1. La3Al3Fe2O12 (space group P1): ML-r²SCAN+U shear modulus 93 GPa